Estimated by a model fitted to DFT

wurtzite AlN, Zn-on-Al substitution immediately neighbouring Zr at a site normally held by Al by ML-predicted HSE06 → complex binding energy for total charge +1 0.16 eV